Estimated by a model fitted to DFT

Compound  Symmetry  Case  Functional  Remark  Result
rocksalt titanium carbide  Fm-3m, #225  $\mathrm{v_{C}}$-mediated $\mathrm{Hf_{C}}$ diffusion  estimated r2SCAN  -  migration barrier 5.18 eV
4H-silicon carbide  -  complex of Sc on the Si site and Cl on the C site  ML-estimated HSE06  shallow levels aren't counted  transition level above valence band (0/-1) 2.84 eV
bixbyite indium oxide  Ia-3, #206  complex of the Ni interstitial and the Cr interstitial  ML-predicted HSE06  -  binding energy (positive if they attract) (Cr_i(+2) + Ni_i(+1) → Cr_i–Ni_i(+3)) -0.53 eV
diamond-cubic germanium  Fd-3m, #227  complex of S at a substitutional site and La at a substitutional site  surrogate HSE06  -  binding energy (positive if they attract) (La_Ge(-1) + S_Ge(0) → La_Ge–S_Ge(-1)) 1.33 eV
rocksalt magnesium oxide  Fm-3m, #225  $\mathrm{v_{Mg}}$-mediated $\mathrm{Ge_{Mg}}$ diffusion, charge state 0  ML-estimated r2SCAN  -  migration barrier 2.56 eV
alpha-alumina  -  complex of the Na interstitial and Zn on the Al site  ML-HSE06  shallow levels aren't counted  transition level above valence band (0/-2) 7.84 eV
C-type yttrium oxide  -  complex of the Fe interstitial and Ge on the Y site  estimated HSE06  shallow levels aren't counted  transition level above valence band (+3/+2) 2.07 eV
rutile titanium dioxide  P4$_2$/mnm, #136  complex of La on the Ti site and La on the Ti site  ML-HSE06  -  binding energy (positive if they attract) (La_Ti(0) + La_Ti(+1) → La_Ti–La_Ti(+1)) 0.36 eV